{"compound": "LaTi/amorphous SiO2 gate stack", "method": "ML-DFT-r2SCAN", "remark": "a learned potential made the glass; this method failed a lab check", "effective work function [eV]": 3.08}
{"compound": "NiSi3 on amorphous Al2O3 with 4.5 O/nm² between them", "method": "ML-DFT-r2SCAN", "remark": "a learned potential made the glass; this method failed a lab check", "effective work function [eV]": 4.18}
{"compound": "Ta3Ti/amorphous Al2O3 gate stack", "method": "ML-DFT-r2SCAN", "remark": "a learned potential made the glass; this method failed a lab check", "effective work function [eV]": 3.79}
{"compound": "Pt3Be/amorphous ZrO2 gate stack", "method": "ML-DFT-r2SCAN", "remark": "a learned potential made the glass; this method failed a lab check", "effective work function [eV]": 4.91}
{"compound": "largely disordered Tc3Pd/amorphous HfSiO4 gate stack", "method": "ML-DFT-r2SCAN", "remark": "a learned potential made the glass; this method failed a lab check", "effective work function [eV]": 4.57}
{"compound": "crystalline Zr3WN4/amorphous HfSiO4 gate stack", "method": "ML-DFT-r2SCAN", "remark": "a learned potential made the glass; this method failed a lab check", "effective work function [eV]": 4.60}
{"compound": "largely disordered AuTl/amorphous Al2O3 gate stack", "method": "ML-DFT-r2SCAN", "remark": "a learned potential made the glass; this method failed a lab check", "effective work function [eV]": 4.10}
{"compound": "Fe3In on amorphous ZrO2", "method": "ML-DFT-r2SCAN", "remark": "a learned potential made the glass; this method failed a lab check", "effective work function [eV]": 4.18}
{"compound": "crystalline NbVC2/amorphous Al2O3 gate stack", "method": "ML-DFT-r2SCAN", "remark": "a learned potential made the glass; this method failed a lab check", "effective work function [eV]": 4.21}
{"compound": "Sb3Pb/amorphous SiO2 gate stack", "method": "ML-DFT-r2SCAN", "remark": "a learned potential made the glass; this method failed a lab check", "effective work function [eV]": 4.01}
{"compound": "crystalline HfTiN2/amorphous HfSiO4 gate stack, interfacial oxygen 4.5 nm⁻²", "method": "ML-DFT-r2SCAN", "remark": "a learned potential made the glass; this method failed a lab check", "effective work function [eV]": 4.83}
{"compound": "Lu3Tc/amorphous HfO2 gate stack", "method": "ML-DFT-r2SCAN", "remark": "a learned potential made the glass; this method failed a lab check", "effective work function [eV]": 3.29}
{"compound": "crystalline Ru3YN4/amorphous ZrO2 gate stack", "method": "ML-DFT-r2SCAN", "remark": "a learned potential made the glass; this method failed a lab check", "effective work function [eV]": 3.92}
{"compound": "Ti3Hf/amorphous ZrO2 gate stack", "method": "ML-DFT-r2SCAN", "remark": "a learned potential made the glass; this method failed a lab check", "effective work function [eV]": 3.72}
{"compound": "crystalline LuN/amorphous HfSiO4 gate stack, interfacial oxygen 7 nm⁻²", "method": "ML-DFT-r2SCAN", "remark": "a learned potential made the glass; this method failed a lab check", "effective work function [eV]": 4.34}
{"compound": "Sb3Co/amorphous ZrO2 gate stack", "method": "ML-DFT-r2SCAN", "remark": "a learned potential made the glass; this method failed a lab check", "effective work function [eV]": 4.67}
{"compound": "HfIn/amorphous Al2O3 gate stack", "method": "ML-DFT-r2SCAN", "remark": "a learned potential made the glass; this method failed a lab check", "effective work function [eV]": 3.96}
{"compound": "crystalline MoAlC2/amorphous HfO2 gate stack", "method": "ML-DFT-r2SCAN", "remark": "a learned potential made the glass; this method failed a lab check", "effective work function [eV]": 3.87}
{"compound": "Ta3Cr on amorphous HfO2", "method": "ML-DFT-r2SCAN", "remark": "a learned potential made the glass; this method failed a lab check", "effective work function [eV]": 3.75}
{"compound": "crystalline Mo3Mg/amorphous Al2O3 gate stack, interfacial oxygen 7 nm⁻²", "method": "ML-DFT-r2SCAN", "remark": "a learned potential made the glass; this method failed a lab check", "effective work function [eV]": 4.04}
{"compound": "Ga3Nb/amorphous ZrO2 gate stack", "method": "ML-DFT-r2SCAN", "remark": "a learned potential made the glass; this method failed a lab check", "effective work function [eV]": 4.00}
{"compound": "largely disordered Zn3Zr/amorphous HfO2 gate stack", "method": "ML-DFT-r2SCAN", "remark": "a learned potential made the glass; this method failed a lab check", "effective work function [eV]": 3.66}
{"compound": "crystalline Ta3ZrC4 on amorphous HfO2", "method": "ML-DFT-r2SCAN", "remark": "a learned potential made the glass; this method failed a lab check", "effective work function [eV]": 3.89}
{"compound": "crystalline NbZrN2 on amorphous Al2O3", "method": "ML-DFT-r2SCAN", "remark": "a learned potential made the glass; this method failed a lab check", "effective work function [eV]": 4.08}